Machine-learning estimates:

Formula  Symmetry  System  Method  Remark  Result
amorphous (SrO)₀.₆₆(SiO₂)₀.₃₄  -  -  ML-r2SCAN meta-GGA  a learned potential made the glass  estimated band gap Eg including band-tail states 3.82 eV
Ta₂O₅(110)/MgTe(101̄0) interface  -  -  ML-r²SCAN+rVV10 with HSE06 band edges  -  barrier height for holes going from Ta₂O₅ to MgTe -2.91 eV
monolayer α-In₂Se₃ (tetrahedral In down) supported on Re(101̄0)  -  -  ML-r²SCAN+rVV10 with HSE06 band edges  this method failed a lab check  electron injection barrier 0.29 eV
Mo₃Si on top of AlGaAs₂(110)  -  -  ML-r2SCAN meta-GGA  -  interface energy E_int 1.62 J/m²
Ti₂Pd₃ on top of AlGaN₂(0001)  -  -  ML-r²SCAN with HSE06 band edges  this method failed a lab check  electron injection barrier 1.29 eV
Al₀.₃₁₂₅Ga₀.₆₈₇₅As/GaAs₀.₀₆₂₅Sb₀.₉₃₇₅ heterostructure (substrate: AlAs(001))  -  -  ML-HSE06 + spin-orbit coupling  this method failed a lab check  barrier height for electrons going from Al₀.₃₁₂₅Ga₀.₆₈₇₅As to GaAs₀.₀₆₂₅Sb₀.₉₃₇₅ -0.01 eV
Sr2AgMoO6  P21/c  (10-1) surface  ML-r2SCAN meta-GGA  -  ionisation energy 5.66 eV
ZnSr₂N₂  #139  Sm atom occupying a Zn lattice site  ML-HSE06 hybrid DFT  further charges may be stable; 4f levels left out  (1+/0) defect level above the top of the valence band 1.22 eV
AuRh₃O(001) surface  #139  -  ML-r²SCAN+rVV10  -  specific surface energy 1.26 J/m²
Li8AlB7Te16  P2  -  ML-r²SCAN+rVV10  -  ΔHf -0.39 eV per atom
a-SiO₂/a-HfO₂ interface with Sn–Nb oxide interlayer (cation ratio 50:50, total cation dose 10.9×10¹⁴ cm⁻²)  -  -  ML-r2SCAN meta-GGA  a learned potential made the glass; this method failed a lab check; the HfO2 is largely crystalline  threshold voltage shift ΔVth -0.166 V
Bi(0001) on SrO(110) (rock salt structure)  -  -  ML-r²SCAN+rVV10  this method failed a lab check  ideal work of separation (W_sep) 0.73 J/m²
MgF₂(100)/CuGaS₂(101) interface, fit 2  -  -  ML-r²SCAN+rVV10 with HSE06 band edges  -  barrier height for holes going from MgF₂ to CuGaS₂ -5.80 eV
BaLaAuTeSe2  Cmcm  Zr on La's site, in the growth that favours it most  ML-r²SCAN+rVV10 with HSE06 band edges  further charges may be stable  formation energy for EF in the middle of the band gap 1.23 eV
KNbO₃/AgTaO₃ heterostructure (substrate: La₀.₅Bi₀.₅GaO₃(001))  -  -  an ML model of a dielectric-dependent hybrid + spin-orbit coupling  this method failed a lab check  barrier height for electrons going from KNbO₃ to AgTaO₃ 0.90 eV
Ba2SbInS5  P63mc  -  ML-r²SCAN+rVV10  -  shear modulus μ 20.2 GPa
monolayer PtSe₂ supported on RhTe₂  -  -  ML-r²SCAN+rVV10 with HSE06 band edges  this method failed a lab check  electron injection barrier 0.83 eV
Sn2VO3(BO3)  I-4  -  ML-r²SCAN+rVV10  -  estimated Eg 1.25 eV
Sc3Al3CrO12  Pnma  -  ML-r2SCAN meta-GGA  -  electron band mass 6.8 m_e
amorphous N36Al30Ca23Na11 oxide  -  -  ML-r2SCAN meta-GGA  a learned potential made the glass  DC dielectric constant 8.6
Au₂MnY₂Se₄  #198  -  ML-r²SCAN+rVV10  without LO-TO splitting  top zone-centre optical mode 226 1/cm
NbP(101) contact to Ag₂SO₄(011)  -  -  ML-r²SCAN+rVV10 with HSE06 band edges  this method failed a lab check  electron injection barrier 0.62 eV
Fe5CoGe2  Pn-3m  (110) surface  ML-r2SCAN meta-GGA  -  specific surface energy 1.75 J/m²
SnTe(100)/AgScSe₂(101̄0) interface  -  -  ML-r²SCAN+rVV10 with HSE06 band edges  -  barrier height for holes going from SnTe to AgScSe₂ 0.84 eV